Surrogate-model predictions (not calculations)

- crystalline Ir3Al/HfO2, with 2 interfacial O atoms per nm²: ML-r²SCAN (remark: a learned potential made the glass; this method failed a lab check) effective work function 4.8 eV
- crystalline Si3W on amorphous HfSiO4 with 4.5 O/nm² between them: ML-r²SCAN (remark: a learned potential made the glass; this method failed a lab check) effective work function 4.4 eV
- Hf3Rh/Al2O3: ML-r²SCAN (remark: a learned potential made the glass; this method failed a lab check) effective work function 3.7 eV
- Sr3Ni/Al2O3: ML-r²SCAN (remark: a learned potential made the glass; this method failed a lab check) effective work function 3.2 eV
- AgV/HfO2: ML-r²SCAN (remark: a learned potential made the glass; this method failed a lab check) effective work function 3.8 eV
- Ba3V/SiO2: ML-r²SCAN (remark: a learned potential made the glass; this method failed a lab check) effective work function 2.8 eV
- crystalline Mo3TiC4/HfO2: ML-r²SCAN (remark: a learned potential made the glass; this method failed a lab check) effective work function 4.4 eV
- TaZr/Al2O3: ML-r²SCAN (remark: a learned potential made the glass; this method failed a lab check) effective work function 3.7 eV
- Cu3Au/HfO2: ML-r²SCAN (remark: a learned potential made the glass; this method failed a lab check) effective work function 4.2 eV
- CaSb/HfSiO4: ML-r²SCAN (remark: a learned potential made the glass; this method failed a lab check) effective work function 3.7 eV
- Au3Cr/HfO2, with 4.5 interfacial O atoms per nm²: ML-r²SCAN (remark: a learned potential made the glass; this method failed a lab check) effective work function 5.4 eV
- crystalline ScTaN2/HfO2: ML-r²SCAN (remark: a learned potential made the glass; this method failed a lab check) effective work function 3.6 eV